* monoclinic Lu5SbTe5 in C2/m: ML-r2SCAN meta-GGA rms Fermi velocity 6.72 ×10⁵ m/s
* V2CoNi in P4/mmm: ML-r2SCAN meta-GGA rms Fermi velocity 3.91 ×10⁵ m/s